A fitted model's guesses:

1. KZr2S3 in P-3m1, neutral S vacancy, S-rich: ML-r²SCAN ΔEf 4.19 eV
2. Lu₂YSiC in Cmcm: ML-GGA-PBEsol estimated band gap 0.00 eV